amorphous La75Sr16Si9 oxide | ML-DFT (r2SCAN) (remark: a learned potential made the glass) | energy of formation (E_form): -3.34 eV atom⁻¹
amorphous Al48Mg24Si21Ti7 oxide | ML-DFT (r2SCAN) (remark: a learned potential made the glass) | energy of formation (E_form): -3.03 eV atom⁻¹
glassy Mg0.68Si0.24Y0.08Ox | ML-DFT (r2SCAN) (remark: a learned potential made the glass) | energy of formation (E_form): -2.98 eV atom⁻¹
glassy germanium scandium tantalum oxynitride (Ge0.63Sc0.23Ta0.14O1.257N0.465) | ML-DFT (r2SCAN) (remark: a learned potential made the glass) | energy of formation (E_form): -2.05 eV atom⁻¹
glassy silicon yttrium oxynitride (Si0.71Y0.29O0.966N0.592) | ML-DFT (r2SCAN) (remark: a learned potential made the glass) | energy of formation (E_form): -2.40 eV atom⁻¹
amorphous Si80Al16Ta4 oxide | ML-DFT (r2SCAN) (remark: a learned potential made the glass) | energy of formation (E_form): -2.93 eV atom⁻¹
glassy Ga–As–Sb–Te (6 at.% Ga, 12 at.% As, 25 at.% Sb and 57 at.% Te) | ML-r²SCAN+D3 (remark: a learned potential made the glass) | energy of formation (E_form): -0.02 eV atom⁻¹
amorphous Al64Si24La12 oxide | ML-DFT (r2SCAN) (remark: a learned potential made the glass) | energy of formation (E_form): -3.16 eV atom⁻¹
amorphous Ge95Y5 oxynitride with 16% N | ML-DFT (r2SCAN) (remark: a learned potential made the glass) | energy of formation (E_form): -1.88 eV atom⁻¹
amorphous Te20As19Se61 | ML-r²SCAN+D3 (remark: a learned potential made the glass) | energy of formation (E_form): 0.03 eV atom⁻¹
glassy Al0.51Si0.49Ox | ML-DFT (r2SCAN) (remark: a learned potential made the glass) | energy of formation (E_form): -3.00 eV atom⁻¹
amorphous Sr68Si19Sc13 oxide | ML-DFT (r2SCAN) (remark: a learned potential made the glass) | energy of formation (E_form): -3.16 eV atom⁻¹